Machine-learning estimates, not calculations

silicon, V$_{\mathrm{Si}}$-mediated Zr$_{\mathrm{Si}}$ diffusion, q=-2 by ML-estimated r2SCAN meta-GGA -> migration barrier 2.22 eV